Values estimated by a neural network for known or invented materials:

With ML-HSE06, we obtain for AgAs3O8 (C2/m) a high-frequency dielectric constant ε_∞ of 3.30. With ML-r²SCAN+rVV10, we obtain for the (310) surface of Hg2Zn3O5 (Cmc21) a work function of 5.52 eV. With ML-r²SCAN+U+rVV10, we obtain for KSrCrCl6 (P-31c, #163) a bulk modulus K of 20.2 GPa. Calculations on F on O's site in NdOF (P4/nmm) with ML-HSE06 (remark: further charges may be stable; 4f levels left out) yield a (1+/0) defect level above the top of the valence band of 5.73 eV. With ML-r²SCAN+rVV10, we obtain for Cr4SiTe8 (R-3m, #166) a Drude plasma frequency of 2.02 eV. Calculations on a Ge vacancy defect in Sn4GeSe5 (I4, #79) with ML-r²SCAN+rVV10 with HSE06 band edges (remark: further charges may be stable) yield a (1+/0) defect level above the top of the valence band of 0.01 eV. With ML-HSE06 with spin–orbit coupling, we obtain for Al0.25Ga0.75Sb/In0.75Al0.25P on GaSb(001) (remark: this method failed a lab check) a CBO (In0.75Al0.25P relative to Al0.25Ga0.75Sb) of -0.40 eV. With ML-r2SCAN, we obtain for the (100) face of ScPd2Ga (Fm-3m, #225) an E_surf of 1.63 J/m². With ML-r²SCAN+rVV10, we obtain for ReCu7P16 (Amm2, #38) a formation energy per atom of -0.10 eV/atom. With ML-r2SCAN, we obtain for AuCu on In2AsP(110) an interfacial energy of 0.63 J/m². Calculations on LaSc7Ga8P14N2 (I4mm) with ML-HSE06 yield a predicted bandgap energy of 0.00 eV. With ML-r2SCAN, we obtain for Ti in Ni at 600 K a Gibbs free energy of grain boundary segregation of -0.40 eV. With ML-r2SCAN, we obtain for a film of crystalline Y3WN4 on amorphous hafnium oxide (remark: a learned potential made the glass; this method failed a lab check) a metal gate effective work function of 3.39 eV. Calculations on Y2Zn4Si2TcNi3 (P4/mmm, #123) with ML-r2SCAN yield a formation energy per atom of -0.48 eV/atom. With ML-r2SCAN, we obtain for lutetium oxysulphate (C2/c, #15) a bulk modulus K of 139 GPa. Calculations on F-43m GaP(100) on Ia-3 Y2O3(110) with ML-r²SCAN+rVV10 with HSE06 band edges yield a VBO (GaP relative to Y2O3) of 3.14 eV. Calculations on LiHoP4O12 (C2/c) with ML-HSE06 yield a high-frequency dielectric constant ε_∞ of 2.56. With an ML model of a dielectric-dependent hybrid with spin–orbit coupling, we obtain for a lanthanum gallate/lead hafnate heterostructure, pseudomorphic on SrHf0.5Ti0.5O3(001) (remark: this method failed a lab check) a VBO (LaGaO3 relative to PbHfO3) of -0.86 eV. With ML-r2SCAN, we obtain for the MgCu2/AlGaAs2 (110) interface an interfacial energy of 0.59 J/m². With ML-HSE06, we obtain for a C-for-As substitution in BaZn2As2 (Pnma, #62) (remark: further charges may be stable) a (0/1−) defect level above the top of the valence band of 0.01 eV. Calculations on YSc14Cu (Amm2, #38) with ML-r2SCAN yield a Drude plasma frequency of 1.42 eV. With ML-r²SCAN and r²SCAN+rVV10, we obtain for magnesium dibromide (P-3m1, #164) a static relative permittivity of 5.87. With ML-r2SCAN, we obtain for Ta6BeB10Pd (Pmm2, #25) a predicted bandgap energy of 0.00 eV. Calculations on an amorphous B2Ba2O5 gate dielectric on indium antimonide with ML-r²SCAN with hybrid band edges (remark: a learned potential made the glass; this method failed a lab check) yield a CBO (barrier for electrons) of 3.38 eV.